Estimates for ideal, clean interfaces

- P63mc MoN(11-20) on R-3 NaBiO3(0001): ML-predicted r2SCAN+rVV10 (remark: this method failed a lab check: work of separation) separation work 5.09 J/m2
- P4/mmm NbRu(101) on I4/mmm Ba2ZrO4(001): ML-predicted r2SCAN+rVV10 (remark: this method failed a lab check: work of separation) separation work 1.62 J/m2
- cubic LaSb(100)/hexagonal HfB₂(101̄1) interface: ML-predicted r2SCAN+rVV10 separation work 2.12 J/m2
- rhombohedral LiPb(011̄2)/orthorhombic Pb₃O₄(100) interface: ML-predicted r2SCAN+rVV10 (remark: this method failed a lab check: work of separation) separation work 1.63 J/m2
- face-centered cubic Al(110)/hexagonal PdTe(101̄1) interface: ML-predicted r2SCAN+rVV10 separation work 2.31 J/m2
- P63/mmc ZrNi3(10-10) on P63/mmc Dy(0001): ML-predicted r2SCAN+rVV10 separation work 3.7 J/m2
- R-3m Pt3Te4(0001) on Pmmn Ag3Sn(100): ML-predicted r2SCAN+rVV10 separation work 0.85 J/m2
- tetragonal MoO₂(001)/tetragonal Cs₂HgO₂(001) interface: ML-predicted r2SCAN+rVV10 (remark: this method failed a lab check: work of separation) separation work 0.47 J/m2
- body-centered cubic Ta(110)/β-Li₃Sb(110) interface: ML-predicted r2SCAN+rVV10 (remark: this method failed a lab check: work of separation) separation work 2.24 J/m2
- cubic TiC(100)/tetragonal Cu₂CdSiTe₄(103) interface: ML-predicted r2SCAN+rVV10 (remark: this method failed a lab check: work of separation) separation work 0.85 J/m2
- cubic YIr₂(100)/cubic LiBr(100) interface: ML-predicted r2SCAN+rVV10 (remark: this method failed a lab check: work of separation) separation work 0.69 J/m2
- SnSe(100) (Pnma)/cubic TbNiSb(110) interface: ML-predicted r2SCAN+rVV10 separation work 1 J/m2
- cubic PbTiO₃(110)/orthorhombic Sb₂Se₃(100) interface: ML-predicted r2SCAN+rVV10 separation work 0.52 J/m2
- tetragonal Hf₃Ge₂(100)/hexagonal CdSe(101̄0) interface: ML-predicted r2SCAN+rVV10 (remark: this method failed a lab check: work of separation) separation work 2.03 J/m2
- cubic Nb₃Sn(100)/tetragonal Hf₃Ge(100) interface: ML-predicted r2SCAN+rVV10 separation work 4.17 J/m2
- hexagonal Ti₂InN(0001)/tetragonal Bi₂O₂Te(103) interface: ML-predicted r2SCAN+rVV10 (remark: this method failed a lab check: work of separation) separation work 3.76 J/m2
- LaGaO₃(120) (orthorhombic perovskite type) covered by Ir(001): ML-predicted r2SCAN+rVV10 (remark: this method failed a lab check: a work of adhesion's change between two substrates) ideal work of separation (W_sep) 1.76 J/m2
- Pnma TcP3(100) on P2/c ScNbO4(010): ML-predicted r2SCAN+rVV10 separation work 0.71 J/m2
- monoclinic Ta₂Se₃(101̄)/trigonal SrZn₂P₂(0001) interface: ML-predicted r2SCAN+rVV10 (remark: this method failed a lab check: work of separation) separation work 0.45 J/m2
- orthorhombic InS(010)/α-CaF₂(111) interface: ML-predicted r2SCAN+rVV10 separation work 0.38 J/m2
- cubic TaN(100)/post-perovskite CaPtO₃(011) interface: ML-predicted r2SCAN+rVV10 (remark: this method failed a lab check: work of separation) separation work 3.46 J/m2
- Pm-3m Pd3Sn(111) on Cmcm Pd3Te2(021): ML-predicted r2SCAN+rVV10 separation work 2.12 J/m2
- hexagonal AlB₂(101̄1)/face-centered cubic Pt(100) interface: ML-predicted r2SCAN+rVV10 separation work 4.57 J/m2
- monoclinic HfSe₃(001)/hexagonal GaN(112̄0) interface: ML-predicted r2SCAN+rVV10 separation work 0.38 J/m2
- cubic CdTe(100)/hexagonal MoTe₂(0001) interface: ML-predicted r2SCAN+rVV10 separation work 0.25 J/m2
- orthorhombic ScSi(010)/hexagonal TaB₂(101̄2) interface: ML-predicted r2SCAN+rVV10 separation work 2.67 J/m2
- cubic Nb₃Pt(110)/orthorhombic Na₂S₅(011) interface: ML-predicted r2SCAN+rVV10 (remark: this method failed a lab check: work of separation) separation work 4.17 J/m2
- tetragonal Zr₃GeO₈(101)/γ-Ca₂GeO₄(010) interface: ML-predicted r2SCAN+rVV10 separation work 2.17 J/m2
- trigonal ZrTe₂(0001)/hexagonal Zr₅Si₃(0001) interface: ML-predicted r2SCAN+rVV10 separation work 1.7 J/m2
- cubic LuPd(110)/orthorhombic Zn₂SnO₄(010) [spinel (110)] interface: ML-predicted r2SCAN+rVV10 (remark: this method failed a lab check: work of separation) separation work 4.19 J/m2
- orthorhombic Pd₇Se₄(110)/rhombohedral Y₂C(0001) interface: ML-predicted r2SCAN+rVV10 separation work 3.31 J/m2
- orthorhombic SrN₆(001)/cubic LaP(100) interface: ML-predicted r2SCAN+rVV10 separation work 0.57 J/m2